Surrogate-model predictions for real and hypothetical materials

Calculations on Ca1 Cd2 O3 in C2/c (for T = 300 K) with ML-r2SCAN yield a lattice thermal conductivity κ_pure of isotopically pure material of 7 W/m·K.